Y12Mg52Cu3Sb6 (space group C2); ML-r²SCAN; cohesive energy of the solid: 2.50 eV atom⁻¹